{"compound": "hexagonal Ba5Ga5Sb", "space_group": "P-6m2", "system": "neutral Ba vacancy, Ba-rich chemical potentials", "method": "ML-r2SCAN meta-GGA", "unrelaxed E_form [eV]": 2.12}
{"compound": "trigonal Mg8Cd2SeS9", "space_group": "P3m1", "system": "neutral Mg vacancy, Mg-rich chemical potentials", "method": "ML-r2SCAN meta-GGA", "unrelaxed E_form [eV]": 6.1}
{"compound": "orthorhombic TaAlGe", "space_group": "Pmna", "system": "neutral Al vacancy, Al-rich chemical potentials", "method": "ML-r2SCAN meta-GGA", "unrelaxed E_form [eV]": 1.61}
{"compound": "monoclinic Ac4Ti3O12", "space_group": "Pc", "system": "neutral Ac vacancy, Ac-rich chemical potentials", "method": "ML-r2SCAN meta-GGA", "unrelaxed E_form [eV]": 14.6}